Surrogate-model predictions

crystal & method & work of separation [J m⁻²] \\
\hline
P-3m1 SiTe2(0001) on Im-3m W(111) & surrogate r2SCAN+rVV10 & 2.8 \\